Estimates, from a fitted model

# ML-estimated fundamental gap [eV]; ML-estimated melting point [K]; ML-estimated bulk modulus [GPa]
Ba2ZnO2H2: 3.42, 1111, 47.2
LiMo2AuO8: 2.47, 975, 60
CoAsS3 (space group C2/m): 1.42, 889, 32.5
AlS (aluminum monosulfide): 2.64, 1374, 31.9
Bi4Ga2I2O17S: 3.45, 1011, 57
Cu1.85Zn0.66Cd0.44Ge0.75Sn0.25Se4.1: 1.23, 1082, 63
KAgSnS3: 2.21, 897, 24.0
Ca2GePtO6: 2.41, 1783, 184
K2LiInSb0.8P1.2: 1.16, 993, 27.6
NaLa2SbO6: 4.16, 2038, 101
CsY2IrS3O10: 3.06, 1232, 57
Na1.6Li0.4O: 4.01, 1252, 56
Yb(SeS3)F: 1.73, 841, 29.2
NaInSe0.36S1.64: 2.86, 1192, 45.1
BaK2SnSe4: 2.55, 1207, 20.2
Au3Bi2LaO15P4: 2.84, 1167, 71
K2Na6MnGe7S19: 2.56, 870, 25.1
Ce2Ir2S7: 0.94, 1771, 99
MnHg3(SeCl2)2: 2.37, 756, 26.5
Cs4CdBr6 (space group P4/mnc): 4.76, 846, 12.2
Ag3SBr0.18I0.82: 1.04, 900, 43.8
In0.3Sb0.7I: 1.61, 602, 18.0
PrNdO3: 4.58, 2387, 138
Al0.43NY0.57 (space group P6_3mc): 3.35, 2113, 145
Mg2B2Na0.06O4.94 (space group P-1): 7.28, 1543, 118
GaS0.02Se0.98: 2.12, 1217, 32.1
Ag0.99Cu0.01AlSeS: 2.88, 1242, 63
Cu0.86Ag1.14ZnSnS4: 1.57, 1202, 62
Ga5P3O3: 2.27, 1432, 74
RbFe2BO5: 2.15, 1376, 98
BaLaRbS3 (space group Pnma): 3.56, 1642, 35.6
ZnSi2: 0.86, 983, 80